ML-r2SCAN+D4 predicts that a (131)-oriented monoclinic Pa₂C₂S surface (C2/c) has a surface energy of 1.23 J/m². ML-r2SCAN gives the (221) surface of Ag2SrSiTe3Se (Cm) a surface energy of 0.30 J/m². ML-r2SCAN+rVV10 gives a (201)-oriented tetragonal GeAs₂S₄ surface (P4₂/m) a surface energy of 0.26 J/m². ML-r2SCAN+U+rVV10 gives a (010) slab of triclinic CuCoO₂ (copper cobalt oxide) (P1̄) a surface energy of 1.06 J/m². ML-r2SCAN+rVV10 gives a (110)-oriented orthorhombic ordered Mg₀.₇₅Zn₀.₂₅S surface (Pmn2₁) a surface energy of 0.67 J/m². ML-r2SCAN gives a (101)-oriented tetragonal Cr₄CuSi₆IrRh₄ surface (I4/mcm) a surface energy of 1.78 J/m². ML-r2SCAN predicts that the (121) surface of Mn3Sn (I4/m) has a surface energy of 1.07 J/m². ML-r2SCAN gives the (010) surface of TiNbV4Cr2Fe4 (Pmn21) a surface energy of 2.55 J/m². ML-r2SCAN predicts that a (101̄1) slab of hexagonal Mn₂VCo₁₀Rh₃ intermetallic (P6₃/mmc) has a surface energy of 2.40 J/m². ML-r2SCAN+rVV10 predicts that the (11-2) surface of SiH4 (C2/c) has a surface energy of 0.08 J/m². ML-r2SCAN predicts that a (010) slab of orthorhombic La₃Y₁₆Zn₄Si₁₂ (lanthanum yttrium zinc silicide) (Imm2) has a surface energy of 1.11 J/m². ML-r2SCAN predicts that a (110)-oriented orthorhombic Ba₆Sc₂Te₃O₁₈ surface (Immm) has a surface energy of 1.13 J/m². ML-r2SCAN gives a (202̄3) slab of hexagonal Zr₂Mn₃Ti intermetallic (P6₃/mmc) a surface energy of 2.02 J/m². ML-r2SCAN gives a (011̄5) slab of rhombohedral SrPt₂Si (strontium platinum silicide) (R3̄m) a surface energy of 1.02 J/m². ML-r2SCAN+rVV10 gives the (010) surface of Na2CaOsO6 (P21/c) a surface energy of 1.05 J/m². ML-r2SCAN predicts that a (311) slab of cubic Li₆NiO₄ (lithium nickel oxide) (Fd3̄m) has a surface energy of 0.87 J/m². ML-r2SCAN predicts that a (011) slab of orthorhombic Zr₃ScN (zirconium scandium nitride) (Cmcm) has a surface energy of 1.72 J/m². ML-r2SCAN+rVV10 gives a (110) slab of tetragonal Tl₃Pt₂Se₃ (thallium platinum selenide) (P4/mmm) a surface energy of 0.44 J/m². ML-r2SCAN gives the (110) surface of Ga5Al3As8 (P-4) a surface energy of 0.78 J/m². ML-r2SCAN predicts that the (100) surface of Hf4NiRh (P4/mcc) has a surface energy of 2.05 J/m². ML-r2SCAN gives a (101̄1) slab of rhombohedral Y₃Hf₄Hg intermetallic (R3̄m) a surface energy of 1.41 J/m². ML-r2SCAN+rVV10 predicts that the (01-12) surface of CsLaCd2Te2S2 (R-3m) has a surface energy of 0.42 J/m². ML-r2SCAN+rVV10 predicts that a (010) slab of monoclinic TlZnGaSe₃ (thallium zinc gallium selenide) (Cm) has a surface energy of 0.43 J/m². ML-r2SCAN gives a (110)-oriented monoclinic Ag₂CdGeTeO₃ surface (Cm) a surface energy of 0.40 J/m². ML-r2SCAN gives a (11̄0)-oriented triclinic W₃O₆(BO₃)₂ surface (P1) a surface energy of 0.65 J/m². ML-r2SCAN+rVV10 predicts that the (110) surface of NaBaHfTeO6 (F-43m) has a surface energy of 1.02 J/m². ML-r2SCAN gives the (001) surface of TiSnO4 (Pmn21) a surface energy of 1.23 J/m². ML-r2SCAN+rVV10 predicts that a (103) slab of orthorhombic Cd₂YO₃ (cadmium yttrium oxide) (Immm) has a surface energy of 0.79 J/m². ML-r2SCAN predicts that a (112̄1) slab of hexagonal TbRuSn intermetallic (P6̄2m) has a surface energy of 1.29 J/m². ML-r2SCAN+U gives the (01-1) surface of K15Ba4Sr6Ta5O30 (P-1) a surface energy of 0.55 J/m². ML-r2SCAN+rVV10 gives a (111)-oriented monoclinic gallium bismuthide surface (P2/m) a surface energy of 0.44 J/m². ML-r2SCAN predicts that a (111) slab of tetragonal Ir₆BeZnLa₄ intermetallic (P4mm) has a surface energy of 1.31 J/m².